Surrogate-model predictions

crystal; functional; interface separation energy [J m⁻²]
hexagonal Zr5Ge3(0001)/cubic Pt(100) stack; estimated r2SCAN+rVV10; 5.8